Task: estimate the ML-HSE06 + SOC result for the In0.5Al0.4375Ga0.0625As/Al0.9375Ga0.0625As0.4375Sb0.5625 interface, coherently strained to (110)-oriented GaSb (remark: this method failed a lab check).
Answer: hole barrier from the first layer into the second -0.18 eV

Task: estimate the ML-r2SCAN+U result for the cobalt tungsten fluoride CoWF6 in R-3.
Answer: estimated band gap 2.04 eV

Q: What does ML-r2SCAN with HSE06 band edges give for Al substituting for Ti (Al_Ti) in titanium(IV) oxide in Pbca (remark: further charges may be stable)?
A: The transition level above valence band (0/-1) is 0.75 eV.

Task: estimate the ML-DFT-r2SCAN result for a dilute W impurity in omega-phase titanium.
Answer: heat of solution from its element 0.72 eV

Task: estimate the ML-DFT-r2SCAN result for YPt2Cu2 in I4/mmm.
Answer: energy of formation -0.66 eV per atom

Q: What does ML-r2SCAN+rVV10 give for eulytine-type bismuth germanate (100) on cubic rubidium bromide (100) (remark: this method failed a lab check)?
A: The work of separation is 0.37 J/m².

Q: What does ML-r2SCAN+rVV10 give for Cr4Nb3Se12Ta3Te8 in P3m1?
A: The estimated band gap is 0.00 eV.

Task: estimate the ML-r2SCAN+rVV10 result for PtIrSe4 in P2/m.
Answer: bulk modulus 62 GPa